Formula; System; Theory; Site-exchange energy for two neighboring atoms [eV]
LuO3Rh perovskite; single Rh ↔ Lu site swap, charge: 0; ML-DFT-r2SCAN; 2.96